Surrogate-model predictions for materials that may not exist (not simulated directly).

With ML-r²SCAN, we obtain for Er₃Ni₃N₄ (I-43d, no. 220) a shear modulus of 88 GPa.
With ML-r2SCAN+U, we obtain for Mg₇Th₂O₁₁ (P4/nmm, no. 129) a shear modulus of 89 GPa.
With ML-r²SCAN, we obtain for Sr₆Ga₂RuO₁₂ (C2/m, no. 12) a shear modulus of 66 GPa.
With ML-r2SCAN+rVV10, we obtain for Mg₆BePoTe₈Rh₈ (I-42m, no. 121) a shear modulus of 37 GPa.
With ML-r²SCAN, we obtain for ScMoO₄Br (P-1, no. 2) a shear modulus of 22 GPa.
Calculations on Ca₁₆Mg₃GeO₂₀ (I4, no. 79) with ML-r2SCAN+rVV10 yield a shear modulus of 82 GPa.
With ML-r²SCAN, we obtain for Sr₃YMg₃Sc (P-6m2, no. 187) a shear modulus of 14 GPa.
Calculations on TaNbV₃Ge (P6₃mc, no. 186) with ML-r²SCAN yield a shear modulus of 74 GPa.